an ML model of a dielectric-dependent hybrid+SOC predicts that a Ba0.5Sr0.5Hf0.5Ti0.5O3/BaZrO3 heterostructure on a (001) KTa0.25Nb0.75O3 substrate (remark: this method failed a lab check) has a barrier height for electrons going from Ba0.5Sr0.5Hf0.5Ti0.5O3 to BaZrO3 of 0.62 eV.
ML-DFT (r2SCAN) gives a (101)-oriented surface of monoclinic GdNbO4 [Pc] an ionization potential of 6.45 eV.
ML-r2SCAN+rVV10 predicts that SnSe [P-1] has an estimated band-gap energy of 0.64 eV.
ML-DFT (r2SCAN) predicts that Ba15Mg5GeIr2 [P3m1] has an electrical resistivity at 300 K of 160 uOhm cm.
ML-r2SCAN+rVV10 predicts that glassy 35.1Bi2O3·45.9SiO2·18.9PbO (remark: a learned potential made the glass) has a formation energy of -1.98 eV/atom.
ML-r2SCAN+rVV10 gives tetragonal RaGa2Te4 [I422] an estimated band-gap energy of 0.89 eV.
ML-DFT (r2SCAN) predicts that triclinic Ca3Mg6CdS6O16 [P-1] (remark: without LO-TO splitting) has a top zone-centre optical mode of 980 cm^-1.
ML-DFT (r2SCAN) predicts that the (100) surface of Th2TiO6 [C2/c] has an ionization potential of 6.35 eV.